Machine-learning estimates, not calculations

We ran ML-HSE06 on Cl substituting for C with one F atom in place of a host C atom as its nearest neighbour in 4H-SiC (P63mc) (remark: shallow levels aren't counted) and found that its +1/0 ionization level above the VBM is 2.46 eV.
We ran ML-estimated HSE06 on one Cd atom in place of a host Si atom and a single K interstitial on neighbouring sites in quartz (SiO2) (P3221) (remark: shallow levels aren't counted) and found that its ε(0/-1) above the valence band maximum is 1.96 eV.
When a single Ni interstitial immediately neighbouring the O monovacancy in monoclinic HfO2 is calculated with ML-predicted HSE06 (remark: shallow levels aren't counted), the (+1/0) level measured from the valence band maximum is 3.91 eV.
When the V_Ge-Na_i pair in alpha-quartz GeO2 is calculated with surrogate HSE06 (remark: shallow levels aren't counted), the transition level above valence band (0/-1) is 2.62 eV.